Properties predicted by machine learning (not simulated directly).

- La20Sc3Bi9O48 (P4212): ML-r2SCAN with spin–orbit coupling valence spin splitting coefficient α 0.1037 eV Å
- Cs3SnSe3 (C2/c): ML-r2SCAN with spin–orbit coupling valence spin splitting coefficient α 0.0000 eV Å
- CsI (Cmcm): ML-r2SCAN with spin–orbit coupling valence spin splitting coefficient α 0.0000 eV Å
- AgAlMo2O8 (P-3m1): ML-r2SCAN with spin–orbit coupling valence spin splitting coefficient α 0.0000 eV Å
- Ag2PbCl4 (C2/m): ML-r2SCAN with spin–orbit coupling valence spin splitting coefficient α 0.0000 eV Å
- KPtBr3 (P-1): ML-r2SCAN with spin–orbit coupling valence spin splitting coefficient α 0.0000 eV Å
- K4NaSbBrF7 (Pmma): ML-r2SCAN with spin–orbit coupling valence spin splitting coefficient α 0.0000 eV Å
- La2Sn2O7 (C2/m): ML-r2SCAN with spin–orbit coupling valence spin splitting coefficient α 0.0000 eV Å